Every entry in this file is a machine-learned estimate of what the listed functional would return, not a calculated or measured result. Some random noise has been added.

The surrogate HSE06 pair stabilization energy (energy saved by combining two neutral defects into a neutral complex) for Te substituting for N and the N interstitial in adjacent positions in the Si3N4 lattice is 3.2 eV.
The surrogate HSE06 functional places the complex binding energy (sum of the two neutral formation energies minus that of the neutral pair) for substitutional H on the Mo site in the first coordination shell of F occupying one Mo site in monolayer MoTe2 at 1.91 eV.
Result for a single Ag interstitial and Sr at a site normally held by Al side by side in rhombohedral LaAlO3, surrogate HSE06 level, pair binding strength (energy by which the neutral pair lies below its separate neutral constituents): 4.8 eV.
We consider a pair of adjacent defects in BAs (F-43m) comprising the Br-on-As substitution and the C interstitial (remark: all defects neutral), for which the surrogate HSE06 pair binding energy is about 2.0 eV.
Note on Ta on the W sublattice directly beside interstitial Cr in bulk 2H-WS2: binding energy (neutral pair relative to its separate neutral parts, positive if bound) with surrogate HSE06 is 1.8 eV.
Estimated neutral-pair binding energy for one Li atom in an interstitial position and one Ti atom in place of a host Hf atom in adjacent positions in the polar orthorhombic HfO2 lattice (surrogate HSE06): about 1.9 eV.
Surrogate HSE06 | the Mg_Ge substitutional defect and F at a site normally held by Ge on neighbouring sites in SiGe (F-43m) (remark: all defects neutral) | pair binding energy | 2.12 eV
We report the surrogate r2SCAN+rVV10 relaxed adhesion energy (work per area to split the interface, minimized over which surface keeps the impurity) for Fe(110) on α-MoB-type MoB(112) with 0.45 ML of C between them (remark: this method has passed no lab check, and failed one on pairs that react) as 3.3 J/m².
[surrogate r2SCAN] The relaxed work of separation (cost per unit area of detaching the film, with the impurity on the more favourable face) for the La(111)/Al-ended Ti3AlC2(0001) (312 MAX structure) junction incorporating a sheet density of 1.1e15 H atoms per cm² (remark: not checked against measurements) is 1.8 J/m².
Based on surrogate r2SCAN, the dopant segregation energy (positive if the dopant prefers the semiconductor interior to every interface site) for the TiAl3/Si(111) heterointerface hosting one F atom in an interstitial position (remark: an idealized interface) is estimated at -1.9 eV.
Applied to an interstitial Mn atom next to a single Ru atom replacing Si in silicon, surrogate HSE06 gives the pair binding energy (neutral charge states, negative if unbound) as about 1.8 eV.
For the interface between Pd(111) and MoO2(-101) (tugarinovite structure) containing 11.1 O atoms per square nanometre (remark: this method has passed no lab check, and failed one on pairs that react), the relaxed film-substrate work of separation at the surrogate r2SCAN+rVV10 level of theory is about 1.1 J/m2.
The surrogate r2SCAN prediction for the relaxed film-substrate work of separation of CaF2(111) (fluorite structure) covered first with H at an areal density of 6.6 nm^-2 and then with Cu(001) (remark: not checked against measurements) is 0.4 J/m2.
The entry for interstitial Pd and C at a site normally held by Sn in adjacent positions in the rutile SnO2 lattice records the surrogate HSE06 defect binding energy (pair and separate parts all uncharged, positive means bound) as 2.9 eV.
Our surrogate HSE06 estimate of the pair binding energy (energy of the isolated neutral defects minus that of the neutral pair) for SiGe (F-43m) containing the Sb_Si substitutional defect and substitutional Pt on the Ge site as nearest neighbours is about 1.4 eV.
The work of separation after relaxation for In(101) in contact with TaN-ended ε-Fe2N-type Ta2N(-12-11) across an interface containing Cl impurities at 6.9e14 cm⁻² (remark: this method has passed no lab check, and failed one on pairs that react), according to surrogate r2SCAN+rVV10, is about 0.50 J/m2.
The table lists the surrogate HSE06 defect binding energy (pair and separate parts all uncharged, positive means bound) for Ag on the Ge sublattice with Ta at a site normally held by Ge as its nearest neighbour in germanium as about 1.3 eV.
Within surrogate HSE06, the complex binding energy (sum of the two neutral formation energies minus that of the neutral pair) for InGaZnO4 with a single Hf atom replacing Ga sitting right next to a single vanadium atom replacing Zn comes to -0.2 eV.
